Estimated by a model fitted to DFT

Compound, Method, Remark, Work of separation [J/m²]
P-3m1 TiTe2(0001) on F-43m ZnS(111)A, surrogate r²SCAN+rVV10, this method failed a lab check: work of separation, 0.29
cubic HfRu(111)/hexagonal Nb5N6(0001) junction, surrogate r²SCAN+rVV10, -, 3.55
rock-salt TbAs(100)/monoclinic NdS2(100) junction, surrogate r²SCAN+rVV10, this method failed a lab check: work of separation, 1.32
Im-3m V(110) on P2/c Lu2WO6(001), surrogate r²SCAN+rVV10, this method failed a lab check: work of separation, 3.4
orthorhombic Nb2B3(010)/orthorhombic Si2N2O(110) junction, surrogate r²SCAN+rVV10, this method failed a lab check: work of separation, 2.62
hexagonal Pd2Si(11-21)/tetragonal MgF2(101) junction, surrogate r²SCAN+rVV10, this method failed a lab check: work of separation, 0.55
tetragonal ZnSiAs2(110)/ilmenite-type CaSnO3(10-14) junction, surrogate r²SCAN+rVV10, -, 1.51
tetragonal YSi2(103)/tetragonal TaP(001) junction, surrogate r²SCAN+rVV10, -, 3.75